Estimates, from a fitted model

Columns: ML-estimated bandgap [eV]; ML-estimated Young's modulus E [GPa]; ML-estimated polycrystalline shear modulus [GPa]
PrAl0.7Fe0.3O3 (space group Pnma, orthorhombic) is 2.6, 250, 99
NaV$_{0.85}$Co$_{0.15}$Cl$_2$O$_8$ is 2.8, 33, 13.5
Ca3WN4 (space group Pmn21) is 2.9, 100, 40.2
Ag$_3$NbS$_{1.99}$Se$_{2.01}$ (space group P-43m) is 2.1, 32, 12.8
Be0.3Zn0.7Se is 3.4, 90, 33.9
Ga$_{1.97}$Cu$_{0.03}$Se$_{2.95}$ is 2.1, 58, 22.4
Ca$_{0.87}$Sr$_{0.13}$WO$_4$ is 4.7, 90, 36.8
Cs$_2$Hg$_3$Sb$_4$MoO$_{12}$ is 2.6, 44, 16.8
Mg$_3$Bi$_6$S$_{10}$I is 1.1, 52, 21.1
Sb8Br2O11 is 2.9, 46, 19.0
KAsO$_{0.1}$S$_{1.9}$ is 2.3, 21, 8.5
Na$_2$InGaSe$_4$ is 2.6, 35, 13.6
Cd$_{0.1}$Hg$_{0.9}$Te is 0.15, 37, 14.3
Nd$_{1.99}$Eu$_{0.01}$O$_2$S is 4.4, 150, 59
Mg$_{0.8}$Te$_{0.2}$O is 3.7, 170, 66
Na(NF)$_2$ is 4.6, 24, 9.3